Estimates, from a fitted model

Table. ML-estimated high-frequency dielectric constant.
Cu0.8Rb0.2InTe2: 8.8
LiSr4(GaN2)3: 5.3
ErNbO4: 4.57
EuCo2GeSe4: 10.6
Al2In3N5: 5.3
Al0.72In0.28N: 4.64
Au2S4O11: 3.35
Li3CaBr3Cl2O13: 2.74